Recall: the ML-estimated bulk modulus K of K5TaO5 is 37.3 gigapascals.
Recall: the ML-estimated bulk modulus K of intermetallic EuFe5 is 100 gigapascals.
Recall: the ML-estimated bulk modulus K of Ba2PbS4 is 37.8 gigapascals.
Recall: the ML-estimated bulk modulus K of IOSc is 39.6 gigapascals.
Recall: the ML-estimated bulk modulus K of intermetallic YCo4.56Fe0.44 is 158 gigapascals.
Recall: the ML-estimated bulk modulus K of GeMgO9Pb2S2 is 54 gigapascals.
Recall: the ML-estimated bulk modulus K of intermetallic Ti4MoRu5 is 210 gigapascals.
Recall: the ML-estimated bulk modulus K of LiAl9Fe2 is 100 gigapascals.